ML estimates for real and hypothetical materials

ML-r2SCAN+rVV10 gives ordered PbSe₀.₅S₀.₅ (R3m) (T = 300 K) a lattice thermal conductivity without isotope scattering of 1.12 W/(m K).

ML-DFT (r2SCAN) predicts that MgNi₂Pd₉Te₂ (P-3m1) has a compression modulus of 129 GPa.

ML-r2SCAN+rVV10 predicts that Hf-doped Nb₂O₅ glass (13 cation % Hf) (remark: a learned potential made the glass) has a per-atom formation energy of -2.95 eV atom⁻¹.

ML-DFT (r2SCAN) gives a (0001)-oriented surface of Hf₂N₂Cl (P-3m1) a workfunction of 4.11 eV.